Estimated by a model fitted to DFT

RbHoS2 (11-20) covered by potassium hydride (100) by surrogate r²SCAN+rVV10 -> work of separation W_sep 0.4 J m⁻²